Estimates for ideal, clean interfaces

orthorhombic Y4C5(010) on top of monoclinic TiS3(101) by ML-estimated r²SCAN+rVV10 (remark: this method failed a lab check: work of separation) -> ideal work of separation 2.41 J/m²
P63/mmc Mg(10-10) on P4/mmm CuAu(001) by ML-estimated r²SCAN+rVV10 -> ideal work of separation 2.65 J/m²
rhombohedral Pd20Te7(01-12) on top of orthorhombic CoB(210) by ML-estimated r²SCAN+rVV10 -> ideal work of separation 2.63 J/m²
interface between Cu3Au(111) and NiSi(210) by ML-estimated r²SCAN+rVV10 (remark: this method has passed no lab check, and failed one on pairs that react) -> ideal work of separation 2.92 J/m²
cubic Ti2C(100) on top of tetragonal AgIn5Se8(001) by ML-estimated r²SCAN+rVV10 (remark: this method failed a lab check: work of separation) -> ideal work of separation 2.35 J/m²
R-3m Bi(01-12) on P63/mmc C(0001) by ML-estimated r²SCAN+rVV10 -> ideal work of separation 0.29 J/m²
tetragonal NbAs(001) on top of tetragonal TiAl3(101) by ML-estimated r²SCAN+rVV10 -> ideal work of separation 4.31 J/m²
hexagonal ScTe(10-13) on top of trigonal SrZn2P2(0001) by ML-estimated r²SCAN+rVV10 (remark: this method failed a lab check: work of separation) -> ideal work of separation 1.31 J/m²